Estimated by a model fitted to DFT

crystal, method, separation work [J m⁻²]
Gd2Sn2O7(110) [Fd-3m]/HfS3(001) [P21/m] stack, ML-r²SCAN+rVV10, 0.34